Estimated by a model fitted to DFT

formula & space group & system & theory & remark & result \\
\hline
crystalline InGaZnO4, with Ga and Zn ordered in rows & - & B on Ga's site next to a vacancy of Zn & ML-estimated HSE06 & shallow levels aren't counted & -1/-2 level relative to the VBM 1.32 eV \\
alpha-SnO & P4/nmm & W_Sn substitutional defect with the Ta-on-Sn substitution as its nearest neighbour & estimated HSE06 & shallow levels aren't counted & +3/+1 ionization level above the VBM 0.25 eV \\
wurtzite ZnO & - & one Be atom in an interstitial position and the P_Zn substitutional defect side by side & surrogate HSE06 & shallow levels aren't counted & transition level above valence band (+5/+3) 1.06 eV \\
GaN (gallium mononitride) & - & Ga self-interstitial neighboring a vanadium interstitial & ML-predicted hybrid DFT (HSE06) & shallow levels aren't counted & (+5/+3) CTL above the VBM 1.03 eV \\
zinc-blende GaAs & - & Mo on Ga's site next to interstitial O & ML-estimated HSE06 & shallow levels aren't counted & ε(+1/0) above the valence band maximum 0.76 eV \\
β-Si3N4 & P63/m & niobium substituting for silicon beside niobium on the silicon site & ML-predicted HSE06 & shallow levels aren't counted & transition level above valence band (0/-1) 3.95 eV \\
bixbyite In2O3 & Ia-3 & interstitial Li next to interstitial O & ML-HSE06 & shallow levels aren't counted & transition level above valence band (+1/-1) 1.98 eV \\
α-Al2O3 & - & Ga_Al substitutional defect with an interstitial Cr atom as its nearest neighbour & surrogate HSE06 & shallow levels aren't counted & +1/0 level relative to the VBM 5.15 eV \\
fluorite CaF2 & - & oxygen atom occupying a fluorine site next to tungsten at a calcium site & ML-predicted HSE06 & shallow levels aren't counted & transition level for -2/-3 relative to the VBM 9.36 eV \\
m-HfO2 & - & substitutional tellurium on the oxygen sublattice beside a nickel atom occupying a hafnium site & estimated HSE06 & shallow levels aren't counted & +4/+2 thermodynamic level (from VBM) 1.31 eV \\
diamond cubic Si & Fd-3m & F on Si's site next to interstitial vanadium (V, which isn't a vacancy) & ML-predicted HSE & shallow levels aren't counted & transition level above valence band (0/-1) 1.12 eV \\
baddeleyite (ZrO2) & - & one Ti atom in place of a host Zr atom paired with Se on the O sublattice at nearest-neighbour distance & ML-predicted HSE06 & shallow levels aren't counted & 0/-1 level relative to the VBM 3.78 eV \\
rutile TiO2 & P42/mnm & N on O's site next to interstitial vanadium (V, which isn't a vacancy) & ML-predicted HSE & shallow levels aren't counted & E(−/0) - E$_{VBM}$ 3.14 eV \\
alpha-quartz SiO2 & - & Sn on Si's site next to a vacancy of Si & estimated HSE06 & shallow levels aren't counted & transition level above valence band (+1/0) 1.02 eV \\
hexagonal La2O3 & - & Be occupying one La site in the first coordination shell of substitutional Te on the O site & ML-estimated HSE06 & shallow levels aren't counted & transition level for -1/-3 relative to the VBM 5.09 eV \\
4H-SiC & - & interstitial Na next to interstitial Si & ML-predicted HSE06 & shallow levels aren't counted & transition level above valence band (+1/0) 2.27 eV \\
zinc-blende InP & F-43m & Ti_In-Zn_In complex & ML-predicted HSE06 & shallow levels aren't counted & (0/-1) level measured from the valence band maximum 1.32 eV \\
rutile SnO2 & - & complex of niobium at a tin site and interstitial iron & ML-HSE06 & shallow levels aren't counted & position of the +3/+2 level above the VBM 1.61 eV \\
BN & F-43m & Li substituting for B directly beside the B monovacancy & ML-predicted HSE06 & shallow levels aren't counted & -2/-3 thermodynamic level (from VBM) 3.63 eV \\
beta-Ga2O3 & - & S_O-W_Ga complex & ML-predicted HSE06 & shallow levels aren't counted & +5/+3 charge-state transition energy above the VBM 0.83 eV \\
bixbyite Sc2O3 & - & substitutional Hf on the Sc site and Cr at an interstitial site side by side & surrogate HSE06 & shallow levels aren't counted & +1/0 level, VBM-referenced 4.89 eV \\
zinc-blende BAs & - & Mn atom occupying a B site next to an extra, interstitial Cl atom & surrogate HSE06 & shallow levels aren't counted & position of the +1/0 level above the VBM 0.9 eV \\
rock-salt MgO & - & 1NN complex of the Cl-on-O substitution with one In atom in place of a host Mg atom & ML-predicted HSE06 & shallow levels aren't counted & ε(+1/0) − E_V 6.09 eV \\
wurtzite BeO & P63mc & S occupying one O site directly beside the C-on-O substitution & surrogate HSE06 & shallow levels aren't counted & position of the +3/+2 level above the VBM 1.33 eV \\